Fe3TiNa2P2O11 in P1, no. 1 was studied in ML-r²SCAN+U shifted to the HSE06 gap, where its direct absorption edge (α = 10 μm⁻¹) equals 4.26 eV.
Cu2LuAcO2S2 in P4mm, no. 99 was studied in ML-r²SCAN, where its me*[001] equals 0.46 m_e.
Within ML-r²SCAN, Mn2La3N5 in P42/n, no. 86 is found to have a theoretical density of 6.71 g/cc.
Zn12Au7La2 in P-3, no. 147 was studied in ML-r²SCAN, where its Fermi-level density of states g(EF) in the presence of SOC equals 0.381 per eV per atom.